Estimated by a model fitted to DFT

Task: estimate the estimated r2SCAN+rVV10 result for a Co (0001) coating on Zr-ended aluminium diboride-type ZrB2 (0001) (remark: this method has passed no lab check, and failed one on pairs that react).
Answer: work of separation 4.8 J/m²

Q: What does estimated r2SCAN+rVV10 give for the Sm (0001) (P63/mmc)/ScPt (110) (Pm-3m) interface?
A: The work of separation is 2.5 J/m².